Approximate values from a learned model for known or invented materials (not first-principles results)

Calculations on YAgInAu (space group F-43m) with ML-DFT-r2SCAN yield a Fermi velocity vF (rms) of 8 ×10⁵ m/s.
Calculations on monoclinic Ir2W3Ge4 (space group No. 14) with ML-DFT-r2SCAN yield a Fermi velocity vF (rms) of 2.6 ×10⁵ m/s.
Calculations on monoclinic CaZn3Sn2 (space group No. 12) with ML-DFT-r2SCAN yield a Fermi velocity vF (rms) of 6.1 ×10⁵ m/s.
With ML-DFT-r2SCAN, we obtain for tetragonal CrGeSb (space group No. 129) a Fermi velocity vF (rms) of 4.2 ×10⁵ m/s.
Calculations on orthorhombic HoPdGe (space group No. 62) with ML-DFT-r2SCAN yield a Fermi velocity vF (rms) of 4.7 ×10⁵ m/s.
With ML-DFT-r2SCAN, we obtain for tetragonal Ca2LaSnN (space group No. 123) a Fermi velocity vF (rms) of 3.4 ×10⁵ m/s.
Calculations on rhombohedral Sc3CuMg2 (space group No. 167) with ML-DFT-r2SCAN yield a Fermi velocity vF (rms) of 3.1 ×10⁵ m/s.
Calculations on SrLa3V2O8 (space group Amm2) with ML-DFT-r2SCAN yield a Fermi velocity vF (rms) of 2.3 ×10⁵ m/s.